Estimated by a model fitted to DFT

At the ML-estimated HSE06 level, F on the O site next to a Be_i interstitial in α-quartz SiO2 (remark: shallow levels aren't counted) shows a transition level above valence band (+3/+1) of 2.37 eV.